Approximate values from a learned model for known or invented materials (not calculations):

[ML-r²SCAN] a-W0.57Zr0.22Al0.11In0.1O2.46 (remark: a learned potential made the glass): ε_s = 11
[ML-r²SCAN] a-Se0.79Bi0.21 (remark: a learned potential made the glass): ε_s = 18
[ML-r²SCAN] amorphous boron yttrium aluminum oxynitride (B0.58Y0.34Al0.08O0.475N0.683) (remark: a learned potential made the glass): ε_s = 12
[ML-r²SCAN] amorphous silicon zirconium oxynitride (Si0.62Zr0.38O0.979N0.68) (remark: a learned potential made the glass): ε_s = 12
[ML-r²SCAN] a-Zr0.41Hf0.35Y0.16Ti0.08O1.92 (remark: a learned potential made the glass): ε_s = 22
[ML-r²SCAN] a-Se0.69P0.21H0.1 (ρ = 2.344 g/cm³) (remark: a learned potential made the glass): ε_s = 11
[ML-r²SCAN] amorphous Zn68Co18Ga14 oxide (remark: a learned potential made the glass): ε_s = 13
[ML-r²SCAN] amorphous Si69Ca12Al11Ti8 oxide (remark: a learned potential made the glass): ε_s = 5.8
[ML-r²SCAN] a-Te0.56Ge0.38Mg0.06 (remark: a learned potential made the glass): ε_s = 27
[ML-r²SCAN] amorphous Zn28Mg29Mn24In19 oxide (remark: a learned potential made the glass): ε_s = 14
[ML-r²SCAN] amorphous silicon aluminum oxynitride (Si0.74Al0.26O0.197N1.115) (remark: a learned potential made the glass): ε_s = 9
[ML-r²SCAN] a-La0.69Te0.31O1.66 (remark: a learned potential made the glass): ε_s = 20